Crystal	Space group	Case	Functional	Remark	Result
Sr2CuO2Br	R-3m	H at an interstitial site	ML-HSE06	further charges may be stable	transition level above valence band (0/-1) 2.7 eV
monoclinic AlNbO4(001)/c-BN(110) interface	-	-	ML-r2SCAN+rVV10 with HSE06 band edges	-	valence offset (film less substrate) -1.7 eV
Zr(NO4)F	C2/m	-	ML-r2SCAN	without LO-TO splitting	highest zone-center phonon frequency 1508 cm⁻¹
YScCTe	P-6m2	-	ML-r2SCAN	-	plasma frequency 1.9 eV
glassy Si-B-Al-Mg-O (cation ratio Si:B:Al:Mg = 63:16:13:8)	-	-	ML-r2SCAN+rVV10	a learned potential made the glass	formation energy -2.9 eV/atom
SbRhAsO(112)	P4/nmm	-	ML-RPBE	-	adsorption energy of OH by RPBE 0.2 eV
LiIrAl2	Fm-3m	-	ML-r2SCAN	-	resistivity at 300 K 9 μΩ cm
RbEuF4	Pnma	-	ML-r2SCAN	-	shear modulus 29 GPa
Ta3La on amorphous Al2O3	-	-	ML-r2SCAN	a learned potential made the glass; this method failed a lab check	effective work function 3.4 eV
Hg0.3125Mg0.6875Te/GaSb on InAs(110)	-	-	ML-HSE06+SOC	this method failed a lab check	electron barrier from the first layer into the second -0.2 eV
La2Mg2Te5(121)	Pnma	-	ML-r2SCAN+rVV10	-	ionization potential 5.1 eV
orthorhombic AlInN2(110) [wurtzite (10-10)]/orthorhombic Ag2O3(010) interface	-	-	ML-r2SCAN+rVV10 with HSE06 band edges	-	valence offset (film less substrate) 0.5 eV